Predictions of a model fitted to DFT for possibly hypothetical materials (not calculations).

ML-r²SCAN gives rubidium silver niobium sulfide (Rb2AgNbS4) (Fddd) a K0 of 17.9 GPa.
ML-r2SCAN+rVV10 gives Bi4(O2)F6 (C2/m) a K0 of 57 GPa.
ML-r²SCAN gives LaZr2Pd2Al7 intermetallic (R-3m) a K0 of 118 GPa.
ML-r²SCAN gives TlSO3Cl (R-3m) a K0 of 18.1 GPa.
ML-r2SCAN+U gives platinum copper manganese oxide (Pt7Cu16MnO32) (C2) a K0 of 170 GPa.
ML-r2SCAN+rVV10 predicts that Cs5H2F3 (C2/m) has a K0 of 17.9 GPa.
ML-r2SCAN+U gives AgCu6VSe5O24 (P1) a K0 of 67 GPa.
ML-r²SCAN predicts that Sr4MgGe3 (Pmm2) has a K0 of 35.5 GPa.